Neural-network predictions for possibly hypothetical materials (not first-principles results):

We ran ML-r²SCAN+U, with HSE06's ε∞ on MoU3Cs2O12 in R-3m and found that its static εr is 20.8.
When Cu(001) on Mo2N(101) (anti-anatase structure) is calculated with ML-r²SCAN+rVV10 (remark: this method failed a lab check), the ideal work of separation (W_sep) is 2.96 J/m².
We ran ML-r2SCAN on amorphous zirconium bismuth titanium oxide (Bi/(Zr+Bi+Ti) = 0.26, Ti/(Zr+Bi+Ti) = 0.08) (remark: a learned potential made the glass) and found that its dielectric constant κ (static) is 25.3.
When HgEuSbS4 in Ama2 is calculated with ML-HSE06, the estimated electronic band gap is 0.58 eV.
When Mg2Ge2AsN3 in C2 is calculated with ML-HSE06 with spin-orbit coupling where it matters, averaged at 300 K, over all directions, the HSE06 mean hole effective mass mh* is 0.70 m_0.
When the (331) surface of Ba2ScOsO6 in Fm-3m is calculated with ML-r2SCAN, the γ_surf is 1.55 J/m².
When the (001) face of VTaCu6Se8 in P-4m2 is calculated with ML-r²SCAN+rVV10, the γ_surf is 0.58 J/m².
When a neutral hafnium vacancy (V_Hf) in FeHfSi in Pnma (Hf-rich) is calculated with ML-r2SCAN, the formation energy is 4.09 eV.
When a dilute Y solute in Au in Fm-3m is calculated with ML-r2SCAN, the solution energy relative to the elemental solute is -2.72 eV.
When C2/c LuNbO4(010) deposited on C2/c Lu2SiO5(11-1) is calculated with ML-r²SCAN+rVV10 with HSE06 band edges, the VBM of LuNbO4 relative to Lu2SiO5 is -0.53 eV.
We ran ML-r2SCAN on a neutral aluminum vacancy (V_Al) in AlScN2 in P3m1 (Al-rich) and found that its formation energy is 8.21 eV.
We ran ML-HSE06 on SiV4S8 in I-4m2 and found that its estimated electronic band gap is 1.21 eV.
We ran ML-r2SCAN on amorphous Mo76Lu24 oxide (remark: a learned potential made the glass) and found that its dielectric constant κ (static) is 11.9.
We ran ML-r²SCAN+rVV10 on Pt(001) on TaN(001) (rock salt structure) (remark: this method failed a lab check) and found that its ideal work of separation (W_sep) is 4.29 J/m².
We ran ML-r2SCAN on the (10-14) surface of Ag5BiS6 in R-3m and found that its E_vac − EF is 5.20 eV.
We ran ML-r2SCAN on a crystalline Al3Mg electrode on a-Al2O3 (remark: a learned potential made the glass; this method failed a lab check) and found that its metal gate effective work function is 3.45 eV.
We ran ML-r2SCAN on Ru6NiFe3VAl7 in R3m and found that its bulk resistivity at room temperature is 24.9 μΩ-cm.
When a dilute Ba solute in elemental iron in Im-3m is calculated with ML-r2SCAN, the solution energy relative to the elemental solute is 5.97 eV.
When Mn on Ge's site in SrGeSiS4 in P-3 is calculated with ML-r²SCAN+rVV10 with HSE06 band edges (remark: further charges may be stable), the (0/−) charge transition level above the VBM is 2.50 eV.
We ran ML-r²SCAN with hybrid band edges on an a-Zr0.9Ti0.1O1.22N0.52 gate dielectric on 4H-SiC (remark: a learned potential made the glass; this method failed a lab check) and found that its electron tunneling barrier is -0.47 eV.
When a dilute Cu solute in elemental bismuth in R-3m is calculated with ML-r²SCAN+rVV10, the solution energy relative to the elemental solute is 1.65 eV.
When a dilute Ag solute in Sb in R-3m is calculated with ML-r²SCAN+rVV10, the solution energy relative to the elemental solute is 0.87 eV.
We ran ML-r²SCAN+rVV10 with HSE06 band edges on Os(0001) on ThO2(110) (fluorite structure) and found that its electron Schottky barrier is 3.29 eV.
We ran ML-r2SCAN on Al and Ge on each other's sites in AlNi8Ge2 in Immm (charge: 0) and found that its energy cost of swapping two nearby atoms is 0.07 eV.